ML-r²SCAN+rVV10 predicts that the COF(1 0 1) surface in Pnma, no. 62 has a surface energy γ of 0.1 J m-2.

ML-HSE06 gives RuMoIn2O8 in Cmmm, no. 65 an estimated band gap Eg of 1.6 eV.

ML-r²SCAN+U predicts that Ni2Y2O5 in Pnma, no. 62 has a conduction-band effective mass of 3 m0.

ML-r²SCAN+rVV10 with HSE06 band edges gives SnTe (100) on top of 4H SiC (10-10) a valence band discontinuity ΔEv (positive if higher in SnTe) of 1.9 eV.